Estimates from a network trained on simulations for known or invented materials (not simulated directly).

Formula & Space group & Method & Predicted band gap [eV] \\
\hline
C$_6$CrK$_2$N$_6$Si & R3m & ML-HSE06 & 4.12 \\